Surrogate-model predictions

Within ML-predicted r2SCAN+rVV10, R-3m LiCoO2(10-14) on C2/m Al2O3(100) is found to have a work of interfacial separation of 2.54 J m⁻².
body-centered cubic K(100)/cubic Ir₃Ge₇(100) was studied in ML-predicted r2SCAN+rVV10, where its work of interfacial separation equals 1.32 J m⁻².
Within ML-predicted r2SCAN+rVV10, the corundum-type Al₂O₃(0001)/Pb(111) interface (remark: this method failed a lab check: a work of adhesion's change between two substrates) is found to have a work of separation (WoS) of 0.57 J m⁻².
cubic FeNi₃(110)/α-Al(111) was studied in ML-predicted r2SCAN+rVV10, where its work of interfacial separation equals 4.41 J m⁻².
Within ML-predicted r2SCAN+rVV10, R-3m Y2C(10-14) on Fm-3m Au(100) is found to have a work of interfacial separation of 3.14 J m⁻².
orthorhombic P₂O₅(100)/B1 CdO(100) was studied in ML-predicted r2SCAN+rVV10, where its work of interfacial separation equals 0.28 J m⁻².
tetragonal Sr₃Ti₂O₇(001)/cubic PbSe(100) was studied in ML-predicted r2SCAN+rVV10, where its work of interfacial separation equals 0.53 J m⁻².
Within ML-predicted r2SCAN+rVV10, R-3c Al2O3(01-12) on P4/mbm KAlF4(001) is found to have a work of interfacial separation of 0.46 J m⁻².